Approximate values from a learned model (not simulated directly).

Formula, Symmetry, Method, Result
SrCrP₂, R3̄m, ML-r2SCAN meta-GGA, ε2^inter(0.5 eV) 20
K₄La₃BiS₈, R3̄m, ML-r2SCAN+rVV10, in-plane (ab) hole effective mass 1.4 m_0